{"formula": "Ru₂O₅", "sg": "C2/c, No. 15", "case": "(201̄) face", "xc": "an ML model of the study of adsorption in HSE06 (starting from r2SCAN's structures)", "adsorption energy of N by HSE06 [eV]": 1.72}
{"formula": "SrIn₂Se₄", "sg": "Pnma, No. 62", "case": "(201) face", "xc": "an ML model of the study of adsorption in HSE06 (starting from r2SCAN+rVV10's structures)", "adsorption energy of H by HSE06 [eV]": 0.44}
{"formula": "ZnGeO₃ (zinc metagermanate)", "sg": "R3̄, No. 148", "case": "(101̄1) face", "xc": "an ML model of the study of adsorption in HSE06+D4 (starting from r2SCAN's structures)", "adsorption energy of OH by HSE06+D4 [eV]": 1.80}
{"formula": "NbSi2", "sg": "P6422", "case": "(11-20) surface", "xc": "an ML model of the study of adsorption in HSE06 (starting from r2SCAN's structures)", "adsorption energy of H by HSE06 [eV]": -0.27}